Machine-learning estimates, not calculations

Ag4SiO4(110) (P4_2/n) on MgPdF6(01-12) (R-3) / ML-estimated r2SCAN+rVV10 / work of separation 1.02 J/m²
MgBe2N2(0001) (P-3m1) on SrMg2As2(0001) (P-3m1) / ML-estimated r2SCAN+rVV10 / work of separation 0.57 J/m²